A machine-learned model estimated all of the following values to approximate the stated functional; they are not calculations or measurements. Some random noise has been added.

If you need the binding energy (positive if they attract) (between neutral defects) for Nb_Ge-Cd_Si in zincblende Si0.5Ge0.5 (an ordered alloy), surrogate HSE gives about 1.00 eV.
With surrogate HSE, the trapping energy (energy released when the neutral cluster binds one more neutral interstitial) for the defect in Si (silicon) made by adding a single lithium interstitial to a complex of one vacancy and one P on adjoining lattice sites is 2.05 eV.
For the bulk-to-interface transfer energy (dopant energy at the best interface site minus that in the semiconductor) for an interstitial palladium atom sitting between the Ni₃Sb film and the silicon(001) surface (remark: an idealized interface), the surrogate r²SCAN value is -1.86 eV.
For Ru on La's site next to interstitial Mo in rhombohedral LaAlO3 (R-3c), the surrogate HSE binding energy for neutral defects (energy cost of separating the pair) is 5.9 eV.
Using surrogate r²SCAN, we find that the bulk-to-interface segregation energy for the a-Ba₀.₈La₀.₂O₁.₁/silicon(001) interface with the zirconium interstitial (remark: an idealized interface; a learned potential made the glass) is -1.4 eV.
For an extra ruthenium atom on the monolayer and the bismuth-on-W substitution side by side in 1L tungsten disulfide (remark: all defects neutral), surrogate HSE gives the defect-pair binding energy as 4.8 eV.
The surrogate HSE prediction for the pair binding energy for neutral defects (isolated defects minus complex) of a F–vacancy defect pair (F_S–Va_Mo) in 2H-molybdenum disulfide (P63/mmc, hexagonal) is about 1.8 eV.
Note that the surrogate r2SCAN+rVV10 interfacial work of separation (both surfaces relaxed, impurity retained by the one that binds it more strongly) for the ruthenium aluminide (110)/ζ-Fe2N-type ditungsten carbide (111) interface with 10.2 hydrogen atoms per square nanometre (remark: this method has passed no lab check, and failed one on pairs that react) is about 2.6 J m-2.
Surrogate r2SCAN+rVV10 predicts the relaxed film-substrate work of separation for the palladium(001)/rock salt-type titanium nitride (001) boundary decorated with 8.4 sulfur atoms per square nanometre (remark: this method has passed no lab check, and failed one on pairs that react) to be about 1.7 J m-2.
Method: surrogate HSE; property: trap binding energy (last interstitial only, all species neutral, positive if trapped); structure: an extra nickel atom between lattice sites trapped by a single In2V defect in diamond-cubic Ge; value: about 2.1 eV.
Surrogate r²SCAN puts the relaxed separation energy per unit area for antimony(0001) in contact with rock salt-type potassium chloride (001) across an interface containing 6.2 nitrogen atoms per square nanometre (remark: not checked against measurements) at 0.1 J m-2.
Going by surrogate HSE, the interstitial trapping energy for a single chromium interstitial added to a vacancy with two Sn on neighbouring lattice sites in diamond-cubic germanium (remark: all defects neutral) should be 2.13 eV.
Turning to a-Sc₀.₉Al₀.₁O₁.₅ on silicon(001) with a substitutional sulfur atom at the interface (remark: an idealized interface; a learned potential made the glass), the surrogate r²SCAN interfacial dopant segregation energy amounts to about -1.30 eV.
The best-site segregation energy (interface minus semiconductor interior) that surrogate r²SCAN assigns to the germanium-on-Si substitution at the interface that silicon(110) forms with antimony (remark: an idealized interface) is about 0.09 eV.
